Surrogate-model predictions (not simulated directly):

Calculations on KAlGeO4 (space group P6_3, No. 173) with ML-r²SCAN yield an elastic stiffness constant C12 of 40 GPa.